Estimated by a model fitted to DFT

formula; functional; remark; ideal work of separation (W_sep) [J m⁻²]
GaP(100) with a Ni₃Sn₄(100) overlayer; ML-estimated r²SCAN+rVV10; this method failed a lab check: work of separation; 2.2